1. Al(OH)2F·2H2O (C2/c): ML-r2SCAN+rVV10 (remark: without LO-TO splitting) highest Γ-point phonon frequency 3665 1/cm
2. Pd9Cu2Sr (P4/mmm): ML-r2SCAN (remark: without LO-TO splitting) highest Γ-point phonon frequency 236 1/cm